Q: What does ML-DFT-r2SCAN give for Sc4B4TeSe3O8 [P2/m, monoclinic]?
A: The single-crystal elastic constant C66 is 53 GPa.

Task: estimate the ML-DFT-r2SCAN result for V4Re4Mo3 [C2/m, monoclinic].
Answer: single-crystal elastic constant C66 122 GPa

Q: What does ML-DFT-r2SCAN give for Ca3GaAs3 [Pnma, orthorhombic]?
A: The single-crystal elastic constant C66 is 35 GPa.

Q: What does ML-DFT-r2SCAN give for Cu2InGaTe4 [I-4]?
A: The single-crystal elastic constant C66 is 35 GPa.